# Predictions of a model fitted to DFT for real and hypothetical materials (not first-principles results)

ML-r2SCAN run on Hf₂N₁₂TaTi₃Zr₆ (No. 38) finished: bare conduction-electron plasma energy E_p = 5.08 eV
ML-r2SCAN run on Rh2HfGa (I4/mmm) finished: 12 component of the elastic stiffness tensor in Voigt notation = 172 GPa
ML-r2SCAN run on CCu₂NZr₆ (No. 225) finished: volume-normalized absorption cross section of a small nanosphere in water (700–1350 nm) = 5.16 μm²/μm³
ML-r2SCAN run on Ag₅La₄Pt₂ (No. 10) finished: imaginary part of the interband dielectric function at 2 eV = 11.8
ML-HSE06 run on Ag₂F₆LiRu (No. 148) finished: estimated minimum direct energy gap = 2.54 eV
ML-r2SCAN run on Zr2RhIn8 (P4/mmm) finished: imaginary part of the interband dielectric function at 1 eV = 30.4
ML-r2SCAN+rVV10 shifted to the HSE06 gap run on Cs₂O₅Te₂ (No. 14) finished: Δn (long-wavelength limit) = 0.123
ML-r2SCAN run on Y2PdZn6 (Fm-3m) finished: percentage of solar radiation absorbed by an opaque slab = 31.0 %